Surrogate-model predictions

Calculations on the In-P pair (In(Ge)–P(O)) in alpha-quartz germanium dioxide (P3121, no. 152) with ML-estimated HSE06 hybrid DFT yield a binding energy (positive if they attract) (In_Ge(0) + P_O(+1) → In_Ge–P_O(+1)) of 2.7 eV.

Calculations on the Ba-Ba pair (Ba(Al)–Ba(Al)) in α-alumina (R-3c, no. 167) with ML-estimated HSE06 hybrid DFT yield a binding energy (positive if they attract) (Ba_Al(0) + Ba_Al(+1) → Ba_Al–Ba_Al(+1)) of 1.43 eV.